All results below come from a machine-learned surrogate that estimates what the named method would give; none is a calculation or measurement. Some random noise has been added.

Estimated r2SCAN+rVV10 | the interface between In(101) and BaF2(111) (fluorite structure) containing a sheet density of 7.6e14 S atoms per cm² (remark: this method failed a lab check: a work of adhesion's change between two substrates) | relaxed work of separation (impurity left on the energetically preferred surface) | 0.4 J/m2
The relaxed separation energy per unit area that estimated r2SCAN+rVV10 assigns to Cu(111) in contact with Sr2TiO4(001) (K2NiF4 structure) across an interface containing 13.3 Cr atoms per square nanometre (remark: this method failed a lab check: a work of adhesion's change between two substrates) is 1.7 J/m2.
The entry for V-ended SrVO3(001) (cubic perovskite structure) covered first with Cl at 3/4 monolayer coverage and then with Sn(100) (remark: not checked against measurements) records the estimated r2SCAN relaxed film-substrate work of separation as 0.6 J/m².
In the estimated r2SCAN description of the Re(0001)-on-Ta-ended Ta2B(001) (CuAl2 structure) interface carrying B impurities at 2.0e14 cm⁻² (remark: not checked against measurements), the relaxed separation energy per unit area is 5.0 J/m2.
What does estimated r2SCAN give for the film-substrate work of separation (including relaxation, with the impurity remaining on the surface where it is more stable) of VC(110) (rock salt structure) covered first with 6.9 atoms of C per square nanometre and then with Sn(100) (remark: not checked against measurements)? about 0.51 J/m2.
Entry for the W(110)/YAlO3(010) (orthorhombic perovskite structure) interface after the addition of Cr at a dose of 4.6e14 cm^-2 (remark: this method failed a lab check: a work of adhesion's change between two substrates): estimated r2SCAN+rVV10 work of separation (relaxed, with the impurity staying on whichever surface gives the lower energy) = 3.45 J/m2.
At the estimated r2SCAN+rVV10 level, the relaxed work of separation (impurity left on the energetically preferred surface) for an overlayer of Rh(111) on BeAl2O4(100) (olivine structure) with Cl at a dose of 5.2e14 cm^-2 at the buried interface (remark: this method failed a lab check: a work of adhesion's change between two substrates) is 0.80 J/m².
The estimated r2SCAN+rVV10 value of the relaxed work of separation (impurity left on the energetically preferred surface) for Li(110) deposited over a sheet density of 8.8e14 O atoms per cm² on B-ended aluminium diboride-type TiB2(0001) (remark: this method has passed no lab check, and failed one on pairs that react) is about 0.39 J/m².
Modelling a film of NiAl(110) on Al-ended Ti2AlC(0001) (211 MAX structure) with C at a dose of 3.4e14 cm^-2 at the interface (remark: not checked against measurements) with estimated r2SCAN, one finds that the relaxed work of separation (cost per unit area of detaching the film, with the impurity on the more favourable face) is about 2.1 J/m².
Checked the estimated r2SCAN+rVV10 work of separation for the Co(0001)/B-type pentoxide-type Ta2O5(100) stack with 0.33 ML of Cl between the layers (remark: this method failed a lab check: a work of adhesion's change between two substrates) and got 0.4 J/m².
With exchange and correlation described by estimated r2SCAN+rVV10, the relaxed work of adhesion for Bi(0001) on NiSi2(110) (fluorite structure) with 7.3e14 F atoms per square centimetre trapped beneath the film (remark: this method has passed no lab check, and failed one on pairs that react) is about 0.7 J/m².
Method: estimated r2SCAN; property: relaxed separation work; structure: the La(001)-on-YF3(010) (β-YF3 structure) interface carrying 1.50 ML of F (remark: not checked against measurements); value: 1.02 J/m2.
Modelling Al(111) on LaB6(111) (calcium hexaboride structure) with F at a coverage of 0.77 ML between them (remark: this method has passed no lab check, and failed one on pairs that react) with estimated r2SCAN+rVV10, one finds that the relaxed separation energy per unit area is 0.7 J/m2.
If you need the relaxed adhesion energy (work per area to split the interface, minimized over which surface keeps the impurity) for a film of Sb(0001) on Zr-ended aluminium diboride-type ZrB2(0001) with B at a dose of 1.2e15 cm^-2 at the interface (remark: not checked against measurements), estimated r2SCAN gives 1.1 J/m2.
